Approximate values from a learned model for real and hypothetical materials (not calculations):

Crystal  Symmetry  Functional  Elastic tensor component C66 [GPa]
Ca₂MgPd₃Bi₄  P4̄m2, no. 115  ML-r2SCAN meta-GGA  17.3